Estimates, from a fitted model

For each compound: ML-estimated linear thermal expansion coefficient [ppm/K]; ML-estimated enthalpy of formation ΔH_f [eV per atom]
K5FeO4 = 23.5 -1.6
InN0.9997O0.0003 = 3.6 -0.08
FB2 = 16.5 -1.3
SrGd2Ga2Se7 = 12.3 -1.6
Sr6Zr3Ta2ZnO18 = 8.2 -3.4
Sc4Sn3O12 = 8.2 -3.0
Nd2Ge2O7 = 8.2 -2.9
H4Hf = 12.5 -0.32